Approximate values from a learned model for materials that may not exist (not simulated directly):

| crystal | space group | case | theory | remark | result |
|---|---|---|---|---|---|
| amorphous SiO2/HfO2 stack with an oxide layer whose cations are 50% tin and 50% tantalum | - | - | ML-r2SCAN | a learned potential made the glass; this method failed a lab check; the HfO2 is largely crystalline | change in threshold voltage -0.168 V |
| ordered HfSn0.5Si0.5O4 (102) | I-42m | - | ML-r2SCAN | - | ionization potential (IP) 7.01 eV |
| monolayer TiS3 on Ta(110) | - | - | ML-r2SCAN+rVV10 | - | energy per unit area to separate the interface into unrelaxed slabs 6.40 J/m² |
| protactinium vanadium oxide (PaVO5) | Pbcm | (011) slab, from the bulk band edges | ML-r2SCAN+U | - | ionization potential (IP) 7.78 eV |
| CeNI | P4/nmm | N vacancy defect, in the growth that favours it most | ML-r2SCAN+rVV10 with HSE06 band edges | further charges may be stable | defect formation energy E^f for a mid-gap Fermi level -0.12 eV |
| intermetallic YPd5Au2 | I4/mmm | - | ML-r2SCAN | - | enthalpy of formation -0.52 eV per atom |
| PrSbSiO6 | P6322 | - | ML-r2SCAN | 4f levels left out | estimated band gap 4.58 eV |
| BaPd3Sn | Imma | (121) surface | ML-r2SCAN | - | work function Φ 3.59 eV |